crystal & symmetry & system & functional & remark & result \\
\hline
interface of In0.5625Ga0.4375As0.3125P0.6875 with GaAsP (18.75% P) grown on GaAs(001) & - & - & ML-HSE06 + SOC & this method failed a lab check & valence band offset Ev(In0.5625Ga0.4375As0.3125P0.6875) − Ev(GaAs0.8125P0.1875) -0.14 eV \\
Br3Sn7 & Im-3m & Sn and Br on each other's sites, charge: 0 & ML-DFT (r2SCAN) & - & ΔE for site exchange of a nearby atom pair 0.69 eV \\
spinel Zr3N4 & - & N vacancy & ML-r²SCAN with HSE06 band edges & further charges may be stable & (1+/0) charge transition level above the VBM 1.74 eV \\
PtY & Cmcm & neutral Y vacancy, Y-rich & ML-DFT (r2SCAN) & - & E_f 3.98 eV \\
ZnCd3S4 & P-43m & Cl replacing S, in the growth that favours it most & ML-r²SCAN with HSE06 band edges & further charges may be stable & E_form (EF at midgap) -0.19 eV \\
non-crystalline Si21.5Sr11.1Ti4.4O63 & - & - & ML-hybrid DFT (HSE06) & a learned potential made the glass & estimated bandgap with tail states 4.65 eV \\
a-LaW (atomic ratio La:W = 61:39) & - & - & ML-r²SCAN+rVV10 & a learned potential made the glass & ρ 8.97 g/cm^3 \\
C12H16CoTa2O8 & Imm2 & - & ML-hybrid DFT (HSE06) & - & ε∞ 2.82 \\
ScF3 & Pnma & F interstitial, in the growth that favours it most & ML-r²SCAN with HSE06 band edges & further charges may be stable & E_form (EF at midgap) 0.59 eV \\
PtO2 & P-3m1 & Pt vacancy & ML-r²SCAN+rVV10 with HSE06 band edges & further charges may be stable & acceptor ionization energy (0/1-) 1.57 eV \\
Si3Al electrode on a-SiO2 & - & - & ML-DFT (r2SCAN) & a learned potential made the glass; this method failed a lab check & effective workfunction Φ_eff 3.96 eV \\
BaOsIrB2 & Fdd2 & - & ML-DFT (r2SCAN) & - & K0 148 GPa \\
ZrBa2O4 & I4/mmm & interstitial H & an ML model of the study of a defect (r²SCAN, against HSE06's band edges) & further charges may be stable & ΔEf of the defect at midgap under optimal growth conditions for its formation 0.65 eV \\
a-FeMoB (atomic ratio Fe:Mo:B = 67:8:25) & - & - & ML-DFT (r2SCAN) & a learned potential made the glass & formation energy per atom (E_form) 0.04 eV atom⁻¹ \\
TiMnN2 & I4_1/amd & Ti and Mn on each other's sites, charge: 0 & ML-DFT (r2SCAN) & - & ΔE for site exchange of a nearby atom pair 0.03 eV \\
face-centered cubic Au & - & dilute Rh solute & ML-DFT (r2SCAN) & - & heat of solution with respect to the pure elemental solute 0.53 eV \\